bromine in titanium at 450 K was studied in ML-r2SCAN, where its free energy of solute segregation to grain boundaries equals -0.56 eV. A (2 2 1)-oriented surface of Na2MgAs2 [#127] was studied in ML-RPBE, where its Ead of H using RPBE equals -0.03 eV. the LaAlxGa1−xO3 (x = 0.25)/NaTaO3 interface, coherently strained to (001)-oriented La0.5Bi0.5Al0.75Sc0.25O3 was studied in an ML model of a dielectric-dependent hybrid + spin-orbit coupling (remark: this method failed a lab check), where its conduction band discontinuity ΔEc (positive if higher in NaTaO3) equals -1.62 eV. A (1 0 0)-oriented surface of Ca5P4 [#62] (from the bulk band edges) was studied in ML-HSE06, where its ionization energy equals 2.96 eV. the Si1−xGex (x = 0.6875)/GaAs1−xPx (x = 0.0625) interface, coherently strained to (001)-oriented Ge was studied in ML-HSE06 + spin-orbit coupling (remark: this method failed a lab check), where its valence band discontinuity ΔEv (positive if higher in Si0.3125Ge0.6875) equals 0.35 eV. Ba14TeOF24 [P-1] was studied in ML-HSE06, where its estimated band-gap energy equals 4.07 eV. Within an ML model of a learned potential, amorphous Si82Ta13Mg5 oxynitride with 8% N is found to have a density ρ of 3.00 g/cm^3. Within ML-r²SCAN+rVV10, amorphous Si67Ca33 oxide (remark: a learned potential made the glass) is found to have an energy of formation ΔEf of -3.12 eV/atom. A neutral V_Ta center in TiTa2Sb [#40] (Ta-rich chemical potentials) was studied in ML-r2SCAN, where its formation energy E_f equals 1.38 eV. Fd-3m Si(111) on P-4m2 CdZnTe2(100) [zincblende (110)] was studied in ML-r²SCAN+rVV10 with HSE06 band edges, where its valence band discontinuity ΔEv (positive if higher in Si) equals 0.54 eV. Within ML-r2SCAN, CdS(10-10) covered by Pd5B2 is found to have an interface energy E_int of 0.85 J/m2. ScGe3TeSe4 [#194] was studied in ML-r²SCAN+rVV10, where its formation enthalpy equals -0.58 eV/atom. The (111) surface of Mn2Cu2Rh2SnPd [P-4m2] was studied in ML-r2SCAN, where its γ_surf equals 1.74 J/m2. the P-6m2 LiPd(10-11)/Fm-3m CsH(100) interface, lattice match 3 was studied in ML-r²SCAN+rVV10 with HSE06 band edges (remark: this method failed a lab check), where its n-type barrier height equals 0.31 eV. Within ML-r2SCAN, a (0 1 1)-oriented surface of Sc4HfSiO4(AsO4)4 [#74] is found to have a γ_surf of 0.89 J/m2. the a-SiO2/a-HfO2 heterostructure with a ternary oxide interlayer of 75 cation% Po and 25 cation% Ga was studied in ML-r2SCAN (remark: a learned potential made the glass; this method failed a lab check; the HfO2 is largely crystalline), where its shift in threshold voltage equals -0.720 V.